Values estimated by a neural network for real and hypothetical materials:

cubic GeTe(100)/cubic KCl(100) interface, coincidence cell 2 / ML-r2SCAN+rVV10 with HSE06 band edges / valence offset (film less substrate) 3.25 eV
rhombohedral NaInSe2(10-14)/cubic IrP3(110) interface, coincidence cell 2 / ML-r2SCAN+rVV10 with HSE06 band edges / valence offset (film less substrate) -2.01 eV
R3m GeTe(11-20) on Pm-3m BaSnO3(110), fit 3 / ML-r2SCAN+rVV10 with HSE06 band edges / valence offset (film less substrate) 3.10 eV
tetragonal ZrO2(101)/tetragonal SnO2(101) interface / ML-r2SCAN+rVV10 with HSE06 band edges / valence offset (film less substrate) -0.21 eV
tetragonal CdAs2(110)/rhombohedral NaBiO3(0001) interface / ML-r2SCAN+rVV10 with HSE06 band edges / valence offset (film less substrate) 2.95 eV
β-ZrMo2O8(001)/cubic Si(111) interface / ML-r2SCAN+rVV10 with HSE06 band edges / valence offset (film less substrate) -3.35 eV
orthorhombic SrCaSi(001)/rhombohedral InF3(01-12) interface / ML-r2SCAN+rVV10 with HSE06 band edges / valence offset (film less substrate) 6.15 eV
cubic AlAs(100)/tetragonal Ba2HfS4(001) interface / ML-r2SCAN+rVV10 with HSE06 band edges / valence offset (film less substrate) 1.71 eV
F-43m CdS(111)A on Cmcm AgCuS(001) / ML-r2SCAN+rVV10 with HSE06 band edges / valence offset (film less substrate) -1.26 eV
orthorhombic TiP2S6(110)/orthorhombic Rb2S3(110) interface / ML-r2SCAN+rVV10 with HSE06 band edges / valence offset (film less substrate) -1.58 eV
tetragonal LaOCl(001)/tetragonal CuGaSe2(110) interface / ML-r2SCAN+rVV10 with HSE06 band edges / valence offset (film less substrate) -2.53 eV
cubic TiCoSb(110)/rhombohedral Al2O3(01-12) interface, coincidence cell 2 / ML-r2SCAN+rVV10 with HSE06 band edges / valence offset (film less substrate) 3.86 eV
rhombohedral NaRhO2(10-14)/kesterite Cu2ZnSnS4(001) interface / ML-r2SCAN+rVV10 with HSE06 band edges / valence offset (film less substrate) -0.39 eV
Fm-3m NaBr(100) on P21/c Ca3WO6(001) / ML-r2SCAN+rVV10 with HSE06 band edges / valence offset (film less substrate) 0.16 eV
tetragonal CuGaSe2(110)/hexagonal AlN(11-20) interface / ML-r2SCAN+rVV10 with HSE06 band edges / valence offset (film less substrate) 2.00 eV
Pnma SrCaSn(101) on R-3m RbYS2(11-20) / ML-r2SCAN+rVV10 with HSE06 band edges / valence offset (film less substrate) 2.64 eV
δ-ZnCl2(010)/tetragonal AgLaOS(001) interface / ML-r2SCAN+rVV10 with HSE06 band edges / valence offset (film less substrate) -2.69 eV
tetragonal InGaP2(100) [zincblende (110)]/cubic SrTe(100) interface / ML-r2SCAN+rVV10 with HSE06 band edges / valence offset (film less substrate) 0.08 eV
anti-Ruddlesden–Popper Ca4Bi2O(001)/rhombohedral TlBiS2(0001) interface / ML-r2SCAN+rVV10 with HSE06 band edges / valence offset (film less substrate) 0.96 eV
I222 Ag2BaSnSe4(001) on R-3m Sr3P2O8(0001) / ML-r2SCAN+rVV10 with HSE06 band edges / valence offset (film less substrate) 1.73 eV
monoclinic Cu2SnS3(010)/cubic InP(110) interface / ML-r2SCAN+rVV10 with HSE06 band edges / valence offset (film less substrate) 0.47 eV
cubic LiCl(100)/cubic ZnAl2O4(110) interface / ML-r2SCAN+rVV10 with HSE06 band edges / valence offset (film less substrate) -0.11 eV
cubic Y2Ti2O7(110)/trigonal CaZn2P2(0001) interface / ML-r2SCAN+rVV10 with HSE06 band edges / valence offset (film less substrate) -3.49 eV
monoclinic Ga2O3(100)/tetragonal ZnGa2Te4(100) interface / ML-r2SCAN+rVV10 with HSE06 band edges / valence offset (film less substrate) -1.94 eV
cubic SrSe(100)/cubic GaAs(100) interface, coincidence cell 2 / ML-r2SCAN+rVV10 with HSE06 band edges / valence offset (film less substrate) -1.39 eV
orthorhombic Rh2S3(100)/rhombohedral RbHoO2(10-14) interface / ML-r2SCAN+rVV10 with HSE06 band edges (remark: 4f levels left out) / valence offset (film less substrate) 1.47 eV
P21/m V2O5(001) on Pnma SnSe(100) / ML-r2SCAN+rVV10 with HSE06 band edges / valence offset (film less substrate) -2.45 eV
Fm-3m KBr(110) on Fm-3m CaF2(110) / ML-r2SCAN+rVV10 with HSE06 band edges / valence offset (film less substrate) 2.92 eV
rhombohedral KLuS2(10-14)/orthorhombic Sb2Se3(100) interface, coincidence cell 2 / ML-r2SCAN+rVV10 with HSE06 band edges / valence offset (film less substrate) -0.07 eV
I4/mmm Ba2ZrO4(110) on Fm-3m Li2O(111) / ML-r2SCAN+rVV10 with HSE06 band edges / valence offset (film less substrate) -0.48 eV
cubic CdTe(110)/ilmenite-type CaSnO3(0001) interface / ML-r2SCAN+rVV10 with HSE06 band edges / valence offset (film less substrate) 1.45 eV
rock-salt KF(100)/chalcopyrite-type CuPN2(100) interface, coincidence cell 3 / ML-r2SCAN+rVV10 with HSE06 band edges / valence offset (film less substrate) -2.78 eV